Learned estimates of DFT results for real and hypothetical materials (not calculations)

ML-HSE06 run on chromium vanadium molybdenum oxide (CrV2MoO6) (R3, No. 146) finished: ε_∞ = 6.25
ML-HSE06 run on beryllium fluoride (BeF2) (P-3m1, No. 164) finished: ε_∞ = 1.86
ML-r²SCAN and HSE06 run on Ti2Mn2BiAs4N9 (C2, No. 5) finished: ε_∞ = 8.2
ML-r²SCAN and r²SCAN+rVV10 run on Ge4O3S (P-1) finished: ε_∞ = 7.12
ML-r2SCAN run on ordered MgSn0.5Ge0.5As2 (I-4, No. 82) finished: ε_∞ = 9.8
ML-r2SCAN run on NbO2F (P63/m) finished: electronic part of the relative permittivity at the r²SCAN level = 3.44
ML-r²SCAN0 run on HoGeF7 (P21, No. 4) finished: ε_∞ = 2.06
ML-r²SCAN and r²SCAN+rVV10 run on YSb3Te6 (R-3m, No. 166) finished: ε_∞ = 19.7